ML-DFT-HSE06 gives Mg$_4$TaAsPd$_6$O$_{12}$ (C2/m) an estimated band gap of 0.2 eV. ML-G0W0 with spin-orbit coupling gives Cs9Rb3Sm4Sb8 (#14) (remark: 4f levels left out) an estimated band gap of 1.8 eV. an ML model of an optimally tuned hybrid with spin-orbit coupling predicts that ZnHfCl$_6$ (P$\bar{3}$1c) has an estimated band gap of 6.6 eV. ML-DFT-HSE06 gives CsBiCr$_2$O$_8$ (P$\bar{3}$) an estimated band gap of 3.3 eV. an ML model of an optimally tuned hybrid with spin-orbit coupling gives GaCl$_3$ (P$\bar{3}$1m) an estimated band gap of 6.4 eV. ML-DFT-HSE06 predicts that BaNb2O6 (C2/m) has an estimated band gap of 5.1 eV. an ML model of an optimally tuned hybrid with spin-orbit coupling predicts that SrUO$_4$ (Pbcm) has an estimated band gap of 4.5 eV. ML-DFT-HSE06 gives Ac$_2$AsSe (P4/mmm) an estimated band gap of 0.0 eV. ML-DFT-HSE06 predicts that RbSbO$_3$ (P6$_3$22) has an estimated band gap of 4.4 eV. ML-DFT-HSE06 predicts that Ba(OCN)Cl (Pnma) has an estimated band gap of 6.5 eV. ML-HSEsol predicts that Mg8Hg3HfS12 (P1) has an estimated band gap of 1.0 eV. ML-DFT-HSE06 predicts that BaZnF6 (R-3) has an estimated band gap of 1.4 eV. ML-DFT-HSE06 gives TiNb$_3$Te$_6$ (P6$_3$22) an estimated band gap of 0.0 eV. ML-G0W0 with spin-orbit coupling predicts that Mg$_7$BeSi$_{16}$O$_{40}$ (P1) has an estimated band gap of 8.3 eV. ML-DD-RSH-CAM with spin-orbit coupling gives Nb$_3$Ir$_4$Al$_2$As$_3$ (P$\bar{4}$3m) an estimated band gap of 0.7 eV. ML-DFT-HSE06 gives Ta7Nb21Se8S4 (P4/nmm) an estimated band gap of 0.0 eV. ML-DFT-HSE06 predicts that Sc$_{15}$W$_{16}$HfN$_{48}$ (P1) has an estimated band gap of 0.2 eV. ML-DFT-HSE06 gives MgCoPtO$_4$ (Imma) an estimated band gap of 2.4 eV. ML-G0W0 with spin-orbit coupling predicts that Cs2AgP (Cmcm) has an estimated band gap of 1.8 eV. ML-DFT-HSE06 gives Sr$_2$Ca$_3$Mg$_7$Cd$_4$O$_{16}$ (I$\bar{4}$) an estimated band gap of 3.4 eV. ML-GW (G0W0@HSE06) predicts that TiRuO$_3$ (R3c) has an estimated band gap of 1.6 eV. ML-DFT-HSE06 gives Ca$_2$CuO$_2$At$_2$ (I4/mmm) an estimated band gap of 1.7 eV. ML-DFT-HSE06 predicts that HfTa3C2 (P-3m1) has an estimated band gap of 0.0 eV. ML-DFT-HSE06 predicts that RhTiSbO6 (P42nm) has an estimated band gap of 2.7 eV.